{"compound": "sodium fluoride (Na2F2)", "space_group": "P63/mmc, No. 194", "system": "Cl atom occupying a F lattice site", "method": "ML-DD-RSH-CAM", "remark": "further charges may be stable", "ε(0/-1) − E_v [eV]": 9.34}